Bi2TeS2 (R3m) by ML-HSE06 hybrid DFT → predicted energy gap 1.15 eV
Na4Mg4Zn4Ta7VN20 (P1) by ML-HSE06 hybrid DFT → predicted energy gap 2.98 eV
V4CrSi3 (#140) by ML-HSE06 hybrid DFT → predicted energy gap 0.00 eV
Ba2HoOsO6 (Cm) by ML-HSE06 hybrid DFT (remark: 4f levels left out) → predicted energy gap 2.10 eV